# Approximate values from a learned model (not calculations)

Compound & Symmetry & Theory & ΔE$_f$ [eV atom⁻¹] \\
\hline
Hf2Pd9Se & P4/mmm & ML-DFT (r2SCAN) & -0.65 \\
Nb$_8$In$_8$Pt$_7$Rh & P$\bar{1}$, no. 2 & ML-DFT (r2SCAN) & -0.49 \\
Pd$_9$PtCu$_2$ & P4/mmm, no. 123 & ML-DFT (r2SCAN) & -0.04 \\
Ra$_2$PaS$_6$ & P4$_2$/nmc, no. 137 & ML-r²SCAN+rVV10 & -1.82 \\
C$_4$H$_{14}$O$_6$P$_2$Os & P2$_1$/c, no. 14 & ML-r²SCAN+rVV10 & -0.71 \\
TiNiSi & Pnma, no. 62 & ML-DFT (r2SCAN) & -0.87 \\
Gd$_3$Zn$_3$In$_3$WO$_{15}$ & R$\bar{3}$m, no. 166 & ML-r²SCAN+rVV10 & -2.46 \\
Y6Ga2As & P-62m & ML-DFT (r2SCAN) & -0.70 \\
Hf$_4$BN & P2/m, no. 10 & ML-DFT (r2SCAN) & -0.93 \\
Ag$_4$TiS$_4$ & P$\bar{4}$3m, no. 215 & ML-r²SCAN+rVV10 & -0.53 \\
Zr5TiAl3Fe2Cu16 & P63/mcm & ML-DFT (r2SCAN) & -0.20 \\
ZnMnSi$_2$O$_6$ & C2/c, no. 15 & ML-r²SCANh & -2.61 \\